Machine-learning estimates for possibly hypothetical materials

formula	space group	case	functional	ionization energy [eV]
Y2V2O7	P-1, no. 2	(01-1) face, from the bulk band edges	ML-r2SCAN+U	4.72